Approximate values from a learned model for real and hypothetical materials.

[ML-DFT-r2SCAN] KAl3In2Sb7P in P-1: isotopically pure average lattice thermal conductivity at room temperature (r2SCAN, BTE) = 2.01 W/(m K)
[ML-DFT-PBEsol] Ti2NbBi in Pm-3n, (211) surface plane: workfunction = 3.76 eV
[ML-r2SCAN+rVV10 with HSE06 band edges] single-layer PtS2 in contact with Rh(100) (remark: this method failed a lab check): Schottky barrier to the conduction band = 1.27 eV
[ML-r2SCAN+U] CrSeF6 in I4/mmm, neutral vacant Cr site (Va_Cr), Cr-rich growth conditions: formation energy E_f = 7.48 eV
[ML-r2SCAN+rVV10] amorphous Hf65Ge15Pb15Zr5 oxide (remark: a learned potential made the glass): formation energy = -3.16 eV atom⁻¹
[ML-DFT-r2SCAN] MnAlZn4Pd4S in C2/m: predicted VBM–CBM gap = 0.00 eV
[an ML model of the study of adsorption in HSE06 (starting from r2SCAN's structures)] Fr4Cd8MoO13 in R3, (0001) surface plane: ΔE_ads(H2O) at the HSE06 level = -0.72 eV
[ML-r2SCAN+D3] a-As21Ge13S16Sb26Te24 (remark: a learned potential made the glass): formation energy = 0.00 eV atom⁻¹
[ML-DFT-r2SCAN] CrBeP in P4/nmm: elastic shear modulus = 78 GPa
[ML-DFT-r2SCAN] Lu4Ni2BiSb3Rh6 in P4mm: bulk resistivity at room temperature = 41.2 μΩ-cm
[ML-DFT-r2SCAN] LaYPtCu in Amm2, (015) surface plane: workfunction = 2.99 eV
[ML-r2SCAN+rVV10] Ba3CaSc4O10 in Pnma: heat of formation = -3.56 eV atom⁻¹